Estimated by a model fitted to DFT

We ran ML-predicted HSE06 on the first-neighbour pair formed by one Re atom in place of a host Ga atom and an empty O lattice site in beta-Ga2O3 (remark: shallow levels aren't counted) and found that its energy of the +5/+4 transition below the conduction band bottom is 3.15 eV.